# ML estimates for known or invented materials (not simulated directly)

| Crystal | Space group | Theory | E_ads(H) from r2SCAN [eV] |
|---|---|---|---|
| GeSbTe3(11-20) | R3m, No. 160 | ML-r²SCAN | 0.22 |